Within ML-DFT (r2SCAN), La₂YSbO₇ [Imma, no. 74] is found to have a static dielectric constant of 20.4.